Estimated by a model fitted to DFT

A-type La2O3, F_{O}-B_{La} complex
functional: ML-DFT-HSE06
remark: shallow levels aren't counted
(+/-) charge transition level above the VBM: 4.51 eV

α-Al2O3 [R-3c], Ga on Al's site next to Ni on Al's site
functional: ML-estimated DFT-HSE06
remark: shallow levels aren't counted
(3-/4-) charge transition level above the VBM: 8.1 eV

zinc-blende ZnSe [F-43m], Mo on Zn's site next to interstitial K
functional: ML-predicted DFT-HSE06
association energy (isolated defects minus complex) for Fermi level in the middle of the gap: 0.1 eV

HfO2 [Pca2_1], Lu_{Hf}-Cd_{Hf} complex
functional: ML-estimated DFT-HSE06
association energy (isolated defects minus complex) for Fermi level at the conduction band minimum: -0.26 eV

β-Ga2O3 [C2/m], Si on Ga's site next to interstitial Fe
functional: ML-DFT-HSE06
association energy (isolated defects minus complex) for Si_{Ga} (q = +1) + Fe_{i} (q = 0) ⇌ (Si_{Ga}–Fe_{i}) (q = +1): -0.07 eV

rutile SnO2, Mn_{i}-Ti_{Sn} complex
functional: surrogate DFT-HSE06
remark: shallow levels aren't counted
(3+/2+) charge transition level above the VBM: 1.37 eV

w-AlN, S_{N}-Ni_{Al} complex
functional: surrogate DFT-HSE06
association energy (isolated defects minus complex) for Ni_{Al} (q = -2) + S_{N} (q = +1) ⇌ (Ni_{Al}–S_{N}) (q = -1): 1.95 eV

Ge [Fd-3m], Sb migration by the interstitial mechanism, diamond-cubic, charge +1
functional: estimated DFT-HSE06
migration barrier: 0.98 eV

CuAu-I ordered InGaAs2 [P-4m2], Ti_{In}-Ge_{Ga} complex, ordered alloy structure
functional: estimated DFT-HSE06
association energy (isolated defects minus complex) for Fermi level at the valence band maximum: -0.27 eV

cubic diamond (C), Ti_{C}-Al_{C} complex
functional: ML-predicted DFT-HSE06
remark: shallow levels aren't counted
(+/0) charge transition level below the CBM: 3.82 eV

zinc blende GaAs [F-43m], carbon interstitial migration, q=-2
functional: ML-predicted DFT-r2SCAN
migration barrier: 1.21 eV

Ag [Fm-3m], Re migration by the vacancy mechanism, fcc, on Ag's site, paired with a vacancy of Ag
functional: ML-DFT-r2SCAN
migration barrier: 1 eV

low quartz (SiO2), Fe_{i}-F_{O} complex
functional: ML-DFT-HSE06
remark: shallow levels aren't counted
(+/0) charge transition level above the VBM: 4.98 eV

HfZrO4 [Pc], Al on Hf's site next to In on Zr's site, an ordered alloy
functional: ML-estimated DFT-HSE06
remark: shallow levels aren't counted
(+/0) charge transition level below the CBM: 5.05 eV

CdTe [F-43m], Au migration by the interstitial mechanism, zinc-blende, charge -1
functional: ML-predicted DFT-r2SCAN
migration barrier: 0.69 eV

baddeleyite (ZrO2), Be_{Zr}-Ag_{Zr} complex
functional: estimated DFT-HSE06
association energy (isolated defects minus complex) for Ag_{Zr} (q = -1) + Be_{Zr} (q = -1) ⇌ (Ag_{Zr}–Be_{Zr}) (q = -2): 1.23 eV

zinc blende GaSb [F-43m], cobalt interstitial migration, q=+1
functional: ML-estimated DFT-r2SCAN
migration barrier: 0.45 eV

2H-WSe2 [P63/mmc], Mg on W's site next to W on Se's site
functional: ML-predicted DFT-HSE06
association energy (isolated defects minus complex) for neutral defects: 0.58 eV

2H-WS2, Ti_{W}-Mo_{W} complex
functional: ML-estimated DFT-HSE06
association energy (isolated defects minus complex) for Mo_{W} (q = 0) + Ti_{W} (q = 0) ⇌ (Mo_{W}–Ti_{W}) (q = 0): -0.13 eV

α-GaN, Ga_{i}-Cr_{i} complex
functional: ML-DFT-HSE06
association energy (isolated defects minus complex) for Cr_{i} (q = 0) + Ga_{i} (q = +1) + e⁻ ⇌ (Cr_{i}–Ga_{i}) (q = 0): 1.54 eV

cubic Sc2O3 [Ia-3], In on Sc's site next to Li on Sc's site
functional: ML-DFT-HSE06
association energy (isolated defects minus complex) for In_{Sc} (q = 0) + Li_{Sc} (q = +1) ⇌ (In_{Sc}–Li_{Sc}) (q = +1): 0.27 eV

beta-Si3N4, Si_{N}-Ga_{Si} complex
functional: estimated DFT-HSE06
association energy (isolated defects minus complex) for Ga_{Si} (q = 0) + Si_{N} (q = +2) ⇌ (Ga_{Si}–Si_{N}) (q = +2): 3.4 eV

diamond cubic Si, complex of a vanadium interstitial defect and a single vacancy
functional: ML-DFT-HSE06
association energy (isolated defects minus complex) for V_{Si} (q = 0) + vanadium_{i} (q = +1) ⇌ (V_{Si}–vanadium_{i}) (q = +1): 2.42 eV

h-BN [P63/mmc], F on N's site next to W on B's site
functional: ML-estimated DFT-HSE06
remark: shallow levels aren't counted
(3+/2+) charge transition level above the VBM: 0.61 eV

zircon-type ZrSiO4 [I4_1/amd], germanium interstitial migration, q=0
functional: estimated DFT-r2SCAN
migration barrier: 0.4 eV

InGaZnO4 [P2/m], Ta_{In}-In_{O} complex, ordered alloy structure
functional: estimated DFT-HSE06
association energy (isolated defects minus complex) for In_{O} (q = +3) + Ta_{In} (q = +2) ⇌ (In_{O}–Ta_{In}) (q = +5): -1.4 eV

zinc-blende SiGe [F-43m], Pt on Ge's site next to interstitial H, an ordered alloy
functional: ML-DFT-HSE06
remark: shallow levels aren't counted
(0/-) charge transition level above the VBM: 0.46 eV

rock salt MgO, V_{Mg}-V_{Mg} complex
functional: surrogate DFT-HSE06
association energy (isolated defects minus complex) for V_{Mg} (q = -2) + V_{Mg} (q = -2) ⇌ (V_{Mg}–V_{Mg}) (q = -4): -1.57 eV

α-SnO [P4/nmm], Be on Sn's site next to C on O's site
functional: estimated DFT-HSE06
remark: shallow levels aren't counted
(3+/2+) charge transition level above the VBM: 0.46 eV

c-In2O3, Te_{O}-Sr_{In} complex
functional: surrogate DFT-HSE06
association energy (isolated defects minus complex) for Sr_{In} (q = -1) + Te_{O} (q = +2) ⇌ (Sr_{In}–Te_{O}) (q = +1): 1.34 eV

Cu2O [Pn-3m], Au migration by the interstitial mechanism, cuprite, charge +1
functional: ML-predicted DFT-HSE06
migration barrier: 0.56 eV

ceria (CeO2) [Fm-3m], Mo on Ce's site next to Sn on Ce's site
functional: ML-estimated DFT-HSE06
association energy (isolated defects minus complex) for Mo_{Ce} (q = -1) + Sn_{Ce} (q = -1) ⇌ (Mo_{Ce}–Sn_{Ce}) (q = -2): 0.11 eV